ML estimates for possibly hypothetical materials (not calculations).

When tetragonal CeCoIn₅ (P4/mmm, No. 123) is calculated with ML-r2SCAN, the interband contribution to ε2 at 2 eV is 26.8.
When cubic Ba₂PdInO₆ (Fm-3m, No. 225) is calculated with ML-r2SCAN, the interband contribution to ε2 at 2 eV is 2.75.